# A fitted model's guesses (not first-principles results)

[ML-HSE06] CaYAlO₄ in Pnma: static εr = 10.1
[ML-r2SCAN and HSE06] InBaO4 in P21/c: static εr = 11.1
[ML-r2SCAN+U, with HSE06's ε∞] BaCoSbO5 in C2/c: static εr = 15.0
[ML-r2SCAN and r2SCAN+rVV10] Be₃WN₄ in P4̄3m: static εr = 9.5
[ML-r2SCAN] NaPb₄LaSe₆ in I4₁/amd: static εr = 97
[ML-r2SCAN+U and HSE06] YMnO₂(BO₃) in P2₁2₁2₁: static εr = 12.7
[ML-r2SCAN, with HSE06's ε∞] Al₂Ga₃B₃O₁₂ in Cmc2₁: static εr = 9.7
[ML-r2SCAN and r2SCAN+rVV10] EuMg₂Bi₂ in P3̄m1: static εr = 17.7
[ML-r2SCAN] BaMg₂V₂O₈ in R3̄: static εr = 11.3
[ML-r2SCANh] Ag₂MgPdSe₄ in Pc: static εr = 12.9
[ML-r2SCAN+D4] Ni₂O(OH)₂ in P3̄m1: static εr = 7.6
[ML-r2SCAN] Rb₂KHoF₆ in P2₁/c: static εr = 7.5
[ML-r2SCAN] CaMg₂FeH₈ in P3̄m1: static εr = 12.8
[ML-HSE06] RaYInO₄ in Pca2₁: static εr = 17.4
[ML-r2SCAN] SnAs₂O₆ in P4̄b2: static εr = 11.9
[ML-r2SCAN] CuZnO₂ in P2₁: static εr = 12.0
[ML-r2SCAN] MnTh(SO₄)₂ in C2/m: static εr = 11.2
[ML-r2SCAN] BaFeAsO in P6₃mc: static εr = 16.1
[ML-r2SCAN] Lu₄Zn₃PoO₁₁ in Amm2: static εr = 18.0
[ML-r2SCAN] Ni₄SeO₃ in C2/c: static εr = 15.5
[ML-r2SCAN] Lu₂Nb₁₀InGa₇O₄₀ in C2: static εr = 32.3
[ML-r2SCAN] BiAsO₄ in P1̄: static εr = 30.1
[ML-r2SCAN] K₆NpO₆ in I4/mmm: static εr = 8.7
[ML-r2SCAN and r2SCAN+rVV10] Tl₃CdICl₄ in C2/m: static εr = 15.9